Estimated by a model fitted to DFT

crystal; theory; remark; work of separation [J/m²]
CsS (011) [Immm] covered by CoGe (110) [C2/m]; estimated r2SCAN+rVV10; this method failed a lab check: work of separation; 0.52
Pm-3m SrZrO3(110) on P41212 SiO2(001); estimated r2SCAN+rVV10; -; 2.87
SrTe (100) [Fm-3m] covered by AuSn (10-11) [P63/mmc]; estimated r2SCAN+rVV10; this method failed a lab check: work of separation; 0.8
Ir (100) [Fm-3m] covered by CoSn (20-21) [P6/mmm]; estimated r2SCAN+rVV10; -; 4.22
ZrS (001) [P4/nmm] covered by NbGa3 (001) [I4/mmm]; estimated r2SCAN+rVV10; -; 1.86
LaB6 (111) [Pm-3m] covered by Ti2C (111) [Fd-3m]; estimated r2SCAN+rVV10; -; 4.16
NiAs (10-11) [P63/mmc] covered by B13C2 (01-12) [R-3m]; estimated r2SCAN+rVV10; -; 2.9
TiGe2 (010) [Fddd] covered by NdZn (100) [Pm-3m]; estimated r2SCAN+rVV10; -; 2.56
Pt2Ge (10-10) [P-62m] covered by Ti2N (111) [P42/mnm]; estimated r2SCAN+rVV10; -; 4.36
P6/mmm SrAg5(0001) on I4/mcm CuAl2(211); estimated r2SCAN+rVV10; -; 2.08
LuRh2 (100) [Fd-3m] covered by Pt2Si3 (10-10) [P63/mmc]; estimated r2SCAN+rVV10; -; 3.72
WSi2 (001) [I4/mmm] covered by PdGa (100) [P213]; estimated r2SCAN+rVV10; -; 2.8
Fd-3m Bi2Ir2O7(110) on Fd-3m Lu2Sn2O7(110); estimated r2SCAN+rVV10; this method failed a lab check: work of separation; 2.68
PdCoO2 (01-12) [R-3m] covered by Cs (110) [Im-3m]; estimated r2SCAN+rVV10; -; 1.12
CdSe (111)A [F-43m] covered by Ag (111) [Fm-3m]; estimated r2SCAN+rVV10; this method failed a lab check: work of separation; 0.85
LiO (0001) [P63/mmc] covered by Ba2PbO4 (112) [I4/mmm]; estimated r2SCAN+rVV10; -; 0.85
Pm-3n V3Sb(110) on Pnma BaCl2(100); estimated r2SCAN+rVV10; this method failed a lab check: work of separation; 0.91
NbC (100) [Fm-3m] covered by PdGa (100) [P213]; estimated r2SCAN+rVV10; -; 1.67
TaB (010) [Cmcm] covered by NbTe2 (20-1) [C2/m]; estimated r2SCAN+rVV10; -; 2.49
BaWO4 (001) [I41/a] covered by KH (100) [Fm-3m]; estimated r2SCAN+rVV10; -; 0.44
P63/mmc Er(0001) on Cmce KO(110); estimated r2SCAN+rVV10; this method failed a lab check: work of separation; 2.26
Na (110) [Im-3m] covered by IrO2 (110) [P42/mnm]; estimated r2SCAN+rVV10; -; 2.43
ZrCoBi (110) [F-43m] covered by CuAl (11-2) [C2/m]; estimated r2SCAN+rVV10; this method failed a lab check: work of separation; 2.42
ScRh3 (111) [Pm-3m] covered by TaRu (101) [P4/mmm]; estimated r2SCAN+rVV10; -; 4.64